The following values are all machine-learning estimates of the named functional's results, rather than calculations or measurements. Some random noise has been added.

Using ML-r²SCAN, we find that the segregation energy (dopant energy at the best interface site minus that inside the semiconductor) for the a-ZrO1.71N0.19/SiGe3 (001) interface with substitutional indium (remark: an idealized interface; a learned potential made the glass) is about -0.6 eV.
Next is the Re/Si (110) heterointerface hosting an extra sulfur atom between lattice sites (remark: an idealized interface), where ML-r²SCAN puts the segregation energy per atom (most stable interface position minus a position inside the semiconductor) at -2.2 eV.
The interfacial segregation energy obtained with ML-r²SCAN for the B_i defect at the plane of contact between Sn and Si (111) (remark: an idealized interface) is -2.3 eV.
What does ML-r²SCAN give for the energy of segregation (dopant at the optimal interface site minus dopant in the semiconductor) of zinc at a site normally held by Si located at the Si (111)/Mo3Si boundary (remark: an idealized interface)? -1.48 eV.
ML-r²SCAN puts the solute segregation energy (energy with the dopant at its preferred interface site less that with it in the semiconductor) for an interstitial hafnium atom at the plane of contact between VSi2 and Ge (110) (remark: an idealized interface) at about -3.0 eV.
Question: For antimony on a host lattice site at the buried interface of a-Al2Hf2O7-covered Si (100) (remark: an idealized interface; a learned potential made the glass), what is the interface segregation energy (referenced to the dopant inside the semiconductor, negative if the best interface site attracts it) in ML-r²SCAN? Answer: -0.3 eV.
Using ML-r²SCAN, we find that the interface segregation energy (lowest-energy interface site minus semiconductor bulk site) for the tellurium-on-Si substitution where HfB2 (AlB2 type) meets Si (100) (remark: an idealized interface) is -1.9 eV.
For one scandium atom in an interstitial position where EuSi2 meets SiGe (100) (remark: an idealized interface), the ML-r²SCAN dopant segregation energy (positive if the dopant prefers the semiconductor interior to every interface site) is -2.51 eV.
The short answer is that the ML-r²SCAN bulk-to-interface segregation energy for one cobalt atom in an interstitial position at the buried interface of YB2-covered Si (100) (remark: an idealized interface) is about -2.0 eV.
For an extra zinc atom between lattice sites at the boundary between Si (100) and a film of PtGe2 (remark: an idealized interface), the energy of segregation (dopant at the optimal interface site minus dopant in the semiconductor) expected from ML-r²SCAN is -2.7 eV.
The entry for interstitial fluorine at the buried interface of WC (WC type)-covered Si (100) (remark: an idealized interface) records the ML-r²SCAN interface segregation energy as -1.1 eV.
The ML-r²SCAN result for the minimum segregation energy (interface minus semiconductor interior, at the most favourable site) of the carbon-on-Si substitution at the plane of contact between Fe3Si and Si (111) (remark: an idealized interface) is 0.5 eV.
At the ML-r²SCAN level, the energy of segregation (dopant at the optimal interface site minus dopant in the semiconductor) for an interface between ZrC and Si (110) containing substitutional aluminum (remark: an idealized interface) is about -1.22 eV.
With the ML-r²SCAN functional, the segregation energy (energy change on moving the dopant from inside the semiconductor to its most stable interface site) for the manganese interstitial at the plane of contact between YGe (CrB type) and Si (100) (remark: an idealized interface) works out to about -2.0 eV.
For interstitial vanadium at the interface that SiGe3 (001) forms with a-Dy0.6Hf0.4O1.7 (remark: an idealized interface; a learned potential made the glass), the ML-r²SCAN segregation energy per dopant atom is -6.3 eV.
Question: For aluminum substituting for Si at the buried interface of Ni3Ge (Cu3Au type)-covered Si (111) (remark: an idealized interface), what is the dopant segregation energy (best interface site relative to the semiconductor interior, negative if the interface is preferred) in ML-r²SCAN? Answer: -1.7 eV.
The segregation energy that ML-r²SCAN assigns to one iron atom in an interstitial position at the Si (100) face beneath a layer of a-SnO2 (remark: an idealized interface; a learned potential made the glass) is about -0.4 eV.
The ML-r²SCAN functional places the energy of segregation (dopant at the optimal interface site minus dopant in the semiconductor) for an extra copper atom between lattice sites at the interface that Si (100) forms with Tl (remark: an idealized interface) at -1.3 eV.
